These notes report only estimates from a machine-learned model of what the named methods would give, not calculations or measurements. Some random noise has been added.

The surrogate r²SCAN prediction for the segregation energy (energy change on moving the dopant from inside the semiconductor to its most stable interface site) of the zirconium interstitial at the interface between Al0.6Hf0.4O1.7 and SiGe(100) (remark: an idealized interface; a learned potential made the glass) is -4.2 eV.
Evaluating the segregation energy (energy change on moving the dopant from inside the semiconductor to its most stable interface site) for substitutional nitrogen where alpha-FeSi2 meets Si(100) (remark: an idealized interface) with surrogate r²SCAN gives -0.6 eV.
For an interface between IrO2 and Si(100) containing the Ge_Si substitutional defect (remark: an idealized interface), surrogate r²SCAN gives the segregation energy (best interface site versus semiconductor bulk, negative values favour pile-up) as about -0.2 eV.
When an extra manganese atom between lattice sites where LaSn3 meets Si(100) (remark: an idealized interface) is treated with surrogate r²SCAN, the segregation energy per dopant atom is about -1.5 eV.
Surrogate r²SCAN dopant segregation energy (best interface site relative to the semiconductor interior, negative if the interface is preferred) for one silicon atom in place of a host Ge atom at the interface of MoSi2 (MoSi2 type) on Ge(111) (remark: an idealized interface): about 0.1 eV.
When an interstitial sodium atom at an interface site in the Mo3Si/Si(110) stack (remark: an idealized interface) is treated with surrogate r²SCAN, the bulk-to-interface segregation energy is about -1.5 eV.
In this work, the interface segregation energy for the Zr_i defect at the interface that Si(110) forms with TiAl2 (remark: an idealized interface) at the surrogate r²SCAN level is -1.5 eV.
With exchange and correlation described by surrogate r²SCAN, the best-site segregation energy for a single ruthenium interstitial at the junction of Al (fcc) and Ge(111) (remark: an idealized interface) is -3.60 eV.
The value we adopt for the surrogate r²SCAN energy of segregation (dopant at the optimal interface site minus dopant in the semiconductor) of an interface between TiIr and Si(100) containing an extra hafnium atom between lattice sites (remark: an idealized interface) is -3.5 eV.
In the case of the gold interstitial at the interface between TaB2 (AlB2 type) and Si(110) (remark: an idealized interface), the interfacial dopant segregation energy from surrogate r²SCAN is -3.0 eV.
Here the segregation energy (final minus initial energy as the dopant leaves the semiconductor interior for the best interface site) for the Si0.7Ge0.3O2/Si(100) interface with the phosphorus-on-Si substitution (remark: an idealized interface; a learned potential made the glass) is given by surrogate r²SCAN as about -0.8 eV.
In the case of an extra chlorine atom between lattice sites at the interface of Si3Ge(001) with an overlayer of Al2O3 (remark: an idealized interface; a learned potential made the glass), the interface segregation energy from surrogate r²SCAN is -2.6 eV.
For a system consisting of one phosphorus atom in place of a host Si atom where TiIr (relaxed from COD 1523519) meets Si(110) (remark: an idealized interface), the surrogate r²SCAN dopant segregation energy (positive if the dopant prefers the semiconductor interior to every interface site) is about -1.25 eV.
For an interstitial zirconium atom at the plane of contact between Ir2Si and Si(111) (remark: an idealized interface), the dopant segregation energy (best interface site relative to the semiconductor interior, negative if the interface is preferred) at the surrogate r²SCAN level of theory is -3.93 eV.
Based on surrogate r²SCAN, the interface segregation energy for a substitutional aluminum atom at an interface site in the LaC2 (relaxed from COD 4124622)/Si(100) stack (remark: an idealized interface) is estimated at -0.44 eV.
